Surrogate-model predictions

Crystal	Space group	Case	Theory	Result
tungstenite (tungsten disulfide)	P63/mmc, no. 194	fluorine dopant on a sulfur site complexed with a niobium dopant on a tungsten site	estimated hybrid DFT (HSE06)	association energy (F_S⁺ + Nb_W⁻ ⇌ (F_S-Nb_W)⁰, positive if bound) 0.92 eV
low quartz (silica)	-	arsenic dopant on an oxygen site complexed with a lithium dopant on a silicon site	estimated hybrid DFT (HSE06)	association energy (As_O⁺ + Li_Si⁺ ⇌ (As_O-Li_Si)²⁺, positive if bound) 7.99 eV
C-type yttrium oxide	-	silver dopant on an yttrium site complexed with an aluminum dopant on an yttrium site	surrogate hybrid DFT (HSE06)	association energy (EF = Ev + Eg/2, positive if bound) 0.38 eV
germanium-I	-	fluorine substitutional complexed with a gallium substitutional	ML-estimated hybrid DFT (HSE06)	association energy (neutral defects, positive if bound) 1.53 eV
rutile titanium dioxide	P42/mnm, no. 136	copper dopant on a titanium site complexed with a fluorine interstitial	estimated hybrid DFT (HSE06)	association energy (Cu_Ti³⁻ + F_i⁻ ⇌ (Cu_Ti-F_i)⁴⁻, positive if bound) 0.08 eV
theta-alumina	-	tungsten dopant on an aluminum site complexed with a sodium interstitial	ML-estimated hybrid DFT (HSE06)	association energy (neutral defects, positive if bound) 1.74 eV
bromellite (beryllium oxide)	-	carbon dopant on a beryllium site complexed with a beryllium vacancy	surrogate hybrid DFT (HSE06)	association energy (p-type limit, EF = Ev, positive if bound) -0.51 eV
HfZrO4	Pc	Mg on Zr's site next to interstitial Cr, an ordered alloy	ML-hybrid DFT (HSE06)	association energy (Fermi level at the host's own trapped hole's level, positive if bound) 1.3 eV
beta-silicon nitride	-	scandium dopant on a silicon site complexed with a titanium dopant on a silicon site	ML-hybrid DFT (HSE06)	association energy (n-type limit, EF = Ec, positive if bound) -0.95 eV
rutile tin dioxide	P42/mnm, no. 136	potassium dopant on a tin site complexed with a magnesium dopant on a tin site	ML-hybrid DFT (HSE06)	association energy (K_Sn⁻ + Mg_Sn⁻ ⇌ (K_Sn-Mg_Sn)²⁻, positive if bound) 1.54 eV
cubic diamond (carbon)	-	oxygen substitutional complexed with a beryllium interstitial	ML-hybrid DFT (HSE06)	association energy (EF = Ev + Eg/2, positive if bound) 2.97 eV
hexagonal gallium nitride	-	carbon dopant on a nitrogen site complexed with a hafnium dopant on a gallium site	ML-estimated hybrid DFT (HSE06)	association energy (C_N⁻ + Hf_Ga⁺ ⇌ (C_N-Hf_Ga)⁰, positive if bound) 0.5 eV
β-Ga2O3	C2/m	C on Ga's site next to Fe on Ga's site	ML-predicted hybrid DFT (HSE06)	association energy (C_Ga⁺ + Fe_Ga⁰ ⇌ (C_Ga-Fe_Ga)⁺, positive if bound) 0.13 eV
baddeleyite (zirconia)	-	niobium dopant on a zirconium site complexed with a niobium dopant on a zirconium site	estimated hybrid DFT (HSE06)	association energy (Nb_Zr⁺ + Nb_Zr⁺ ⇌ (Nb_Zr-Nb_Zr)²⁺, positive if bound) -0.08 eV
4H-silicon carbide	-	lanthanum dopant on a carbon site complexed with a selenium dopant on a carbon site	ML-predicted hybrid DFT (HSE06)	association energy (n-type limit, EF = Ec, positive if bound) 0.43 eV
ZB indium phosphide	-	calcium dopant on an indium site complexed with a hafnium dopant on an indium site	ML-predicted hybrid DFT (HSE06)	association energy (n-type limit, EF = Ec, positive if bound) 0.32 eV